Learned estimates of DFT results for possibly hypothetical materials (not calculations)

When ZrTi3Bi8 (Imm2) is calculated with ML-r2SCAN meta-GGA, the room-temperature resistivity is 73 uOhm cm.
We ran ML-GGA-PBEsol on Ba4HfOs2PbO12 (Fm-3m) and found that its room-temperature resistivity is 78 uOhm cm.
When amorphous Hf0.57Y0.29Al0.14OxNy (N/(N+O) = 0.62) is calculated with ML-r2SCAN meta-GGA (remark: a learned potential made the glass), the static dielectric constant is 21.9.
When CoWO3(BO3) (P1) is calculated with ML-HSE06 hybrid DFT, the predicted energy band gap is 2.80 eV.
When HfScAlGa2Pd (Fmmm) is calculated with ML-r2SCAN meta-GGA, the plasma energy ħω_p is 3.61 eV.
We ran ML-r2SCAN meta-GGA on the a-HfO2–W3Au interface, with 4.5 interfacial O atoms per nm² (remark: a learned potential made the glass; this method failed a lab check) and found that its effective gate work function φm,eff is 4.57 eV.
We ran ML-r2SCAN meta-GGA on Bi2K4O5 (Pnna, No. 52) and found that its high-frequency dielectric constant ε∞ is 3.27.
We ran ML-GGA-PBEsol on a (111) slab of In7Al5Sb14 (Cmcm, No. 63) and found that its surface formation energy is 0.51 J m⁻².
When IrPb6N2Cl3 (C2/m, No. 12) is calculated with ML-r²SCAN+rVV10, the hole effective mass mp* is 0.56 m_e.
We ran ML-r²SCAN+rVV10 on monolayer phosphorene on Tl(0001) and found that its unrelaxed W_sep is 0.54 J m⁻².
When amorphous Te67Al33 oxide is calculated with ML-r2SCAN meta-GGA (remark: a learned potential made the glass), the static dielectric constant is 14.4.
When La0.5Y0.5Al0.5In0.5O3/NaTa0.25Sb0.75O3, strained to SrTiO3 (001) is calculated with an ML model of a dielectric-dependent hybrid with spin–orbit coupling (remark: this method failed a lab check), the valence band offset (first layer relative to the second layer) is 0.51 eV.